Machine-learning estimates, not calculations

compound; functional; remark; work of separation [J/m²]
palladium (001)/Zr-terminated calcium zirconate (010) (orthorhombic perovskite structure); surrogate r²SCAN+rVV10; this method failed a lab check: a work of adhesion's change between two substrates; 1.57
P4/mmm MnPt(110) on F-43m ZnSe(110); surrogate r²SCAN+rVV10; this method failed a lab check: work of separation; 1.34
Hf3Si2 (110) on top of rhombohedral indium monoselenide (0001); surrogate r²SCAN+rVV10; this method failed a lab check: work of separation; 2.66
Pm-3m TiRu(100) on Pmmn Cu3Al(001); surrogate r²SCAN+rVV10; -; 3.76
Bi4Se3 (0001) on top of RbErO2 (0001); surrogate r²SCAN+rVV10; this method failed a lab check: work of separation; 0.34
molybdenum (110) on top of bismuth tantalate (010); surrogate r²SCAN+rVV10; this method failed a lab check: work of separation; 1.01
yttrium tetraboride (110) on top of Ta2AlC (0001); surrogate r²SCAN+rVV10; -; 4.54
Pnnm PtGe2(110) on Pa-3 RuS2(100); surrogate r²SCAN+rVV10; this method failed a lab check: work of separation; 1.31